{"compound": "Ca3 O7 Sn2", "space_group": "#63", "method": "ML-DFT-r2SCAN", "hole density-of-states effective mass [m_e]": 6.2}
{"compound": "Bi1 F7 Zr1", "space_group": "#19", "method": "ML-DFT-r2SCAN", "hole density-of-states effective mass [m_e]": 3.38}
{"compound": "CdGa2SiAs4", "space_group": "I-42m", "method": "ML-r²SCAN+rVV10", "hole density-of-states effective mass [m_e]": 0.87}
{"compound": "Bi2 Mn3 S18 Sc3 Y4", "space_group": "#15", "method": "ML-DFT-r2SCAN", "hole density-of-states effective mass [m_e]": 3.34}
{"compound": "O8 Pb1 Zn6", "space_group": "#225", "method": "ML-DFT-r2SCAN", "hole density-of-states effective mass [m_e]": 5.7}
{"compound": "Ba3 Cs1 F3 N6 O1", "space_group": "#12", "method": "ML-r²SCAN+rVV10", "hole density-of-states effective mass [m_e]": 9.6}
{"compound": "RaScNbO5", "space_group": "C2/c", "method": "ML-DFT-r2SCAN", "hole density-of-states effective mass [m_e]": 5.0}
{"compound": "Ir1 Mg2 O6 Sr3", "space_group": "#12", "method": "ML-DFT-r2SCAN", "hole density-of-states effective mass [m_e]": 5.7}